crystal  space group  case  theory  heat capacity weighted anharmonic linewidth percent of frequency
orthorhombic AgScSiSe4  No. 74  at 300 K  ML-r2SCAN+rVV10  3.06
orthorhombic Ca5Sn2P6  No. 55  at 300 K  ML-r2SCAN+rVV10  1.93
monoclinic Ca2TiSe4  No. 11  at 300 K  ML-r2SCAN+rVV10  3.42
monoclinic Sr5B4O10F2  No. 4  at 300 K  ML-DFT (r2SCAN)  6.01